Estimates for ideal, clean interfaces

{"compound": "TiIr3(111) with a TaIr3(111) overlayer", "method": "ML-estimated r²SCAN+rVV10", "interfacial work of separation [J/m2]": 6.51}